{"formula": "non-crystalline Zn-Al-In-O (cation ratio Zn:Al:In = 39:32:29)", "xc": "ML-r2SCAN+rVV10", "remark": "a learned potential made the glass", "density [g cm⁻³]": 5.20}
{"formula": "non-crystalline Ge-Se-S (22 at.% Se and 18 at.% S, balance Ge)", "xc": "ML-r2SCAN+rVV10", "remark": "a learned potential made the glass", "density [g cm⁻³]": 4.50}
{"formula": "amorphous Se60Ca29Y11 oxide", "xc": "ML-r2SCAN+rVV10", "remark": "a learned potential made the glass", "density [g cm⁻³]": 4.08}
{"formula": "non-crystalline As-Sb-Se (19 at.% Sb and 9 at.% Se, balance As)", "xc": "ML-r2SCAN+rVV10", "remark": "a learned potential made the glass", "density [g cm⁻³]": 5.19}
{"formula": "non-crystalline B-Ge-Si-Zn-O (cation ratio B:Ge:Si:Zn = 61:17:17:5)", "xc": "ML-r2SCAN+rVV10", "remark": "a learned potential made the glass", "density [g cm⁻³]": 2.41}
{"formula": "non-crystalline (Ga₀.₈₂Al₀.₁₁B₀.₀₇)₂O₃", "xc": "ML-r2SCAN+rVV10", "remark": "a learned potential made the glass", "density [g cm⁻³]": 4.84}
{"formula": "non-crystalline Si-Zn-Al-Na-O (cation ratio Si:Zn:Al:Na = 51:22:18:9)", "xc": "ML-r2SCAN+rVV10", "remark": "a learned potential made the glass", "density [g cm⁻³]": 2.90}
{"formula": "amorphous Ti85Si15 oxide", "xc": "ML-r2SCAN+rVV10", "remark": "a learned potential made the glass", "density [g cm⁻³]": 3.62}
{"formula": "non-crystalline Hf-Ta-Al-O (cation ratio Hf:Ta:Al = 56:42:2)", "xc": "ML-r2SCAN+rVV10", "remark": "a learned potential made the glass", "density [g cm⁻³]": 8.64}
{"formula": "amorphous Si46Al39Zr15 oxynitride with 9% N", "xc": "ML-r2SCAN+rVV10", "remark": "a learned potential made the glass", "density [g cm⁻³]": 3.12}
{"formula": "non-crystalline Se-Ga-Sb-As (38 at.% Ga, 11 at.% Sb and 9 at.% As, balance Se)", "xc": "ML-r2SCAN+rVV10", "remark": "a learned potential made the glass", "density [g cm⁻³]": 5.07}
{"formula": "non-crystalline Si-B-Zr-Ti-O (cation ratio Si:B:Zr:Ti = 55:23:17:5)", "xc": "ML-r2SCAN+rVV10", "remark": "a learned potential made the glass", "density [g cm⁻³]": 2.69}
{"formula": "non-crystalline Hf₂₆.₈Al₇.₄Zr₁.₁O₆₀.₉N₃.₉", "xc": "ML-r2SCAN+rVV10", "remark": "a learned potential made the glass", "density [g cm⁻³]": 8.46}
{"formula": "amorphous Zr41Ta39Cu20 oxide", "xc": "ML-r2SCAN+rVV10", "remark": "a learned potential made the glass", "density [g cm⁻³]": 6.71}
{"formula": "non-crystalline La-Al-Zr-O (cation ratio La:Al:Zr = 35:34:31)", "xc": "ML-r2SCAN+rVV10", "remark": "a learned potential made the glass", "density [g cm⁻³]": 5.14}
{"formula": "non-crystalline As-Se-Ge-Si (31 at.% Se, 28 at.% Ge and 5 at.% Si, balance As)", "xc": "ML-r2SCAN+rVV10", "remark": "a learned potential made the glass", "density [g cm⁻³]": 4.58}
{"formula": "non-crystalline Nb-La-O (cation ratio Nb:La = 85:15)", "xc": "ML-r2SCAN+rVV10", "remark": "a learned potential made the glass", "density [g cm⁻³]": 4.62}
{"formula": "non-crystalline La₂₅.₉Al₉.₂Hf₈.₈O₂₈.₁N₂₈.₁", "xc": "ML-r2SCAN+rVV10", "remark": "a learned potential made the glass", "density [g cm⁻³]": 6.44}
{"formula": "amorphous Zr78Te13Ti6Nb3 oxide", "xc": "ML-r2SCAN+rVV10", "remark": "a learned potential made the glass", "density [g cm⁻³]": 5.38}
{"formula": "amorphous Fe35B53Zr12", "xc": "ML-DFT (r2SCAN)", "remark": "a learned potential made the glass", "density [g cm⁻³]": 6.38}
{"formula": "non-crystalline Sb-Ge-Te-S (21 at.% Ge, 20 at.% Te and 20 at.% S, balance Sb)", "xc": "ML-r2SCAN+rVV10", "remark": "a learned potential made the glass", "density [g cm⁻³]": 5.24}
{"formula": "a-Ni-Cu (18 at.% Cu, balance Ni)", "xc": "ML-DFT (r2SCAN)", "remark": "a learned potential made the glass", "density [g cm⁻³]": 9.03}
{"formula": "a-W-Y (32 at.% Y, balance W)", "xc": "ML-DFT (r2SCAN)", "remark": "a learned potential made the glass", "density [g cm⁻³]": 12.22}
{"formula": "amorphous Sb49As11Se40", "xc": "ML-r2SCAN+rVV10", "remark": "a learned potential made the glass", "density [g cm⁻³]": 5.49}